Machine-learning estimates, not calculations

[surrogate hybrid DFT (HSE06)] 4H-carborundum, defect pair of a substitutional Pt impurity at the C site and the C self-interstitial (Pt_C–C_i) (remark: shallow levels aren't counted): transition level above valence band (+2/+1) = 1.15 eV